Machine-learning estimates for real and hypothetical materials (not calculations):

According to ML-DFT-r2SCAN, the Ti2Ga/CdSe(10-10) interface has an interfacial energy of 0.08 J/m². According to ML-DFT-r2SCAN, ScSb on Si(001) has an interfacial energy of 0.99 J/m².